Estimates, from a fitted model

# ML-estimated atomic volume [Å³ per atom]
Gd3AgO4 | 15.82
LaSb0.89Bi0.11Te | 30.8
BLi0.08H3.92O2F3 | 9.43
TbNi2Br2C | 19.48
TiP2OCl12 | 27.2
AlBO4Sr | 13.39
Ta6H2Br2ClF | 17.34
Ti2Al3Si20Ir18Ru2 | 14.05
LiReC2N2O5 | 14.23
Mn3Ge2O8 | 10.93
TbRuGe | 18.71
Dy2GeN2O2 | 14.68
NaSVO6 | 12.56
CoH7Na3NO7 [#19] | 9.72
Nd3V2CrPO7 | 12.89
CsPrSe2 [#166] | 34.5
HfTe2Br12 | 34.5
CsLuS2O6 | 17.12
GaNiF5 | 11.57
Ni0.4Fe0.6Sb2O4F0.31 | 15.01
Cu6GeSO8 | 12.18
Na2CoSe2O8 | 13.32
Fe2EuBeO5 | 10.82
ZnNi3BrO6F | 12.07
K3SnHCl8 | 26.8
NaZnBO3 | 11.28
K3HoNb2O8 | 17.00
RbC4H2N3O | 13.93
Fe4CoCl2O6 | 13.70
NdS3Yb | 22.7
Ca3Cs6SI10 | 46.1
Ag3C6CdKN6 | 20.2